Crystal  Space group  Functional  Result
Rb6CuH8Au  Pmmn  ML-r2SCAN + SOC  linear spin-splitting coefficient of the conduction band 0.000 eV Å
cubic scandium monotelluride (ScTe)  Fm-3m, no. 225  ML-r2SCAN  phonon cutoff frequency 212 cm-1
Al18Ag3Pd10Ru5  I-42m  ML-r2SCAN  average volume per atom 14 Å³ per atom
monoclinic Ba1 F7 Mg1 Sb1  P2_1/c, no. 14  ML-r2SCAN  predicted bandgap volume deformation potential αV 0.1 eV
PaAu6Ge  I4/mmm  ML-r2SCAN  ρ × λ (worst axis) 25 ×10⁻¹⁶ Ω m²
orthorhombic Cd10 Pt1 S10  Pbam, no. 55  ML-r2SCAN  valence-band density-of-states effective mass 2.2 m_0
K2Na9Bi4AsS4  Pbam  ML-r2SCAN shifted to the HSE06 gap + SOC  direct absorption onset at α = 10 μm⁻¹ 1.6 eV
orthorhombic Ag2 Ba1 O4 Si1  I222, no. 23  ML-r2SCAN shifted to the HSE06 gap  direct absorption onset at α = 10 μm⁻¹ 4.7 eV
CaAu4Bi  Cmcm  ML-r2SCAN  width of the hyperbolic region 0.00 eV
orthorhombic Co1 Fe1 Mg6 O8  Pmmm, no. 47  ML-r2SCAN+U  largest sphere-integrated spin magnetic moment 3.4 Bohr magnetons
Ca3Co24B2Ru6Pt2  C2/m  ML-r2SCAN  ρ × λ (worst axis) 26 ×10⁻¹⁶ Ω m²
rhombohedral Cu3 Nd3 Se4  R3m, no. 160  ML-r2SCAN+rVV10  DOS(EF) 0.24 per eV per atom